Rough figures, taken from calculations and perturbed at random

approximate hybrid DFT (HSE06) gives the Ca_Hf-W_Hf complex in baddeleyite-type hafnium oxide (remark: some electrons of W_Hf(-3) may be the host's own) an Eb (Fermi energy at the conduction band edge, positive = bound) of -0.36 eV.
approximate hybrid DFT (HSE06) predicts that the N_O-Hᵢ complex in alpha-quartz silica [P3₂21, #154] has an Eb ((N_O–Hᵢ)× formed from N_O′ + Hᵢ•, positive = bound) of 3.17 eV.
approximate DFT (r2SCAN) predicts that v_Ru-mediated Nb_Ru diffusion in hcp ruthenium has a 3D migration barrier of 2.33 eV.
approximate hybrid DFT (HSE06) gives Ge on Al's site next to a vacancy of Al in α-Al2O3 [R-3c] (remark: Ge_Al–v_Al can rearrange into a lower defect; v_Al can rearrange into a lower defect) an Eb (Fermi energy at mid-gap, positive = bound) of 1.83 eV.
approximate DFT (r2SCAN) gives v_As-mediated P_As diffusion in zinc-blende aluminum arsenide (q = +1) (remark: The lowest form's or the saddle's largest moves, in the smaller cell and then in HSE06, add up to over 0.8 Å, so HSE06's value is less sure) a 3D migration barrier of 2.93 eV.
approximate hybrid DFT (HSE06) predicts that the O_N-O_N complex in cubic boron nitride has an Eb (neutral defects, positive = bound) of 2.68 eV.
approximate hybrid DFT (HSE06) predicts that the Si_In-Fᵢ complex in cubic indium oxide (remark: Si_In–F_i(0) is lower with its parts further apart; Si_In–F_i can rearrange into a lower defect; F_i can rearrange into a lower defect) has an Eb (neutral defects, positive = bound) of 2.26 eV.
approximate hybrid DFT (HSE06) gives the Ga_Zn-Ga_Zn complex in InGaZnO₄ (IGZO) [P2/m, #10] (ordered alloy) an Eb (Fermi energy at the valence band edge, positive = bound) of -0.22 eV.
approximate DFT (r2SCAN) gives vacancy-mediated vanadium diffusion on the niobium sublattice in bcc niobium a 3D migration barrier of 1.12 eV.
approximate hybrid DFT (HSE06) gives the Y_Al-Nᵢ complex in wurtzite aluminum nitride [P6₃mc, #186] an Eb ((Y_Al–Nᵢ)× formed from Y_Al× + Nᵢ×, positive = bound) of 0.33 eV.
approximate hybrid DFT (HSE06) predicts that the Te_Si defect in c-silicon has a (+/0) donor level below the conduction band of 1.02 eV.
approximate hybrid DFT (HSE06) predicts that the B_Ga-O_As complex in zinc-blende gallium arsenide (remark: B_Ga–O_As(-3) has rearranged away from the named sites; the host may rearrange around O_As(-1)) has an Eb ((B_Ga–O_As)′′′ formed from B_Ga× + O_As′ + 2 e⁻, positive = bound) of 1.49 eV.
approximate hybrid DFT (HSE06) predicts that the Ge_Ga-v_Ga complex in wurtzite gallium nitride has an Eb ((Ge_Ga–v_Ga)× formed from Ge_Ga• + v_Ga′, positive = bound) of 0.97 eV.
approximate DFT (r2SCAN) predicts that Ru migration by the interstitial mechanism in La2O3 [P-3m1] (hexagonal, charge +1, unpaired electrons: 1) has a migration barrier within the (0 0 1) plane of 2.04 eV.
approximate hybrid DFT (HSE06) gives F on O's site next to interstitial H in cubic Y2O3 [Ia-3] an Eb ((F_O–Hᵢ)•• formed from F_O• + Hᵢ•, positive = bound) of -0.31 eV.
approximate hybrid DFT (HSE06) predicts that the Ga_Ge-N_Ge complex in α-germanium has a (0/-) acceptor level above the valence band of 0.73 eV.